Machine-learning estimates

Calculations on LaO2H in R3m with ML-r2SCAN+U+rVV10 (remark: without LO-TO splitting) yield a highest Γ-point phonon frequency of 3148 cm-1.

With ML-r2SCAN, we obtain for NbAgLi in P63/mmc (remark: without LO-TO splitting) a highest Γ-point phonon frequency of 412 cm-1.

Calculations on N2SeS2 in P21/c with ML-r2SCAN+rVV10 (remark: without LO-TO splitting) yield a highest Γ-point phonon frequency of 1890 cm-1.

Calculations on TaRbS3 in C2/m with ML-r2SCAN (remark: without LO-TO splitting) yield a highest Γ-point phonon frequency of 428 cm-1.

Calculations on Cu2Rb3O4 in Cmcm with ML-r2SCAN (remark: without LO-TO splitting) yield a highest Γ-point phonon frequency of 635 cm-1.

Calculations on PtGaNb3CaO12 in R-3c with ML-r2SCAN (remark: without LO-TO splitting) yield a highest Γ-point phonon frequency of 877 cm-1.

Calculations on TiPdB in P4/nmm with ML-r2SCAN (remark: without LO-TO splitting) yield a highest Γ-point phonon frequency of 679 cm-1.

Calculations on SnV2Se6 in P42/mnm with ML-r2SCAN+rVV10 (remark: without LO-TO splitting) yield a highest Γ-point phonon frequency of 294 cm-1.